Machine-learning estimates, not calculations

orthorhombic CoB(001)/hexagonal NiAs(10-11) interface
functional: ML-r2SCAN+rVV10
work of separation: 3.3 J/m²

P4/mmm TiAl(001) on I4/mcm CuAl2(110)
functional: ML-r2SCAN+rVV10
work of separation: 4.1 J/m²